The following values are all machine-learning estimates of the named functional's results, rather than calculations or measurements. Some random noise has been added.

[ML-predicted DFT (r2SCAN)] The dopant segregation energy (positive if the dopant prefers the semiconductor interior to every interface site) for Cu at an interstitial site at the Si(001) face beneath a layer of amorphous Sn0.6Zn0.4O1.6 (remark: an idealized interface; a learned potential made the glass) is -0.8 eV.
For the energy of segregation (dopant at the optimal interface site minus dopant in the semiconductor) of an extra B atom between lattice sites sitting between the TiN film and the Si(001) surface (remark: an idealized interface), ML-predicted DFT (r2SCAN) yields -3.2 eV.
The predicted best-site segregation energy (interface minus semiconductor interior) for an interstitial Sc atom at the interface of Si(110) with an overlayer of TaRh3 (remark: an idealized interface), using ML-predicted DFT (r2SCAN), is -2.6 eV.
The ML-predicted DFT (r2SCAN) solute segregation energy (energy with the dopant at its preferred interface site less that with it in the semiconductor) for the Au/Si(111) heterointerface hosting a single Se atom replacing Si (remark: an idealized interface) is about -1.9 eV.
The ML-predicted DFT (r2SCAN) functional places the interface segregation energy (lowest-energy interface site minus semiconductor bulk site) for the V3Sn (relaxed from COD 1540204)/Si(111) heterointerface hosting the Pd interstitial (remark: an idealized interface) at -1.92 eV.
